* Mg3Ir2O9 (R-3c, rhombohedral), absolute temperature 300 K: ML-r2SCAN κ_L (isotopically pure) 7.0 W m⁻¹ K⁻¹
* Ga4P3As (I-42m, tetragonal), (001) slab, from the bulk band edges: ML-HSE06 ionisation energy 5.16 eV